Approximate values from a learned model (not calculations).

| formula | theory | remark | work of separation [J/m²] |
|---|---|---|---|
| NaHoS2(10-14) [R-3m]/LaMg(110) [Pm-3m] junction | ML-r2SCAN+rVV10 | this method failed a lab check | 1.04 |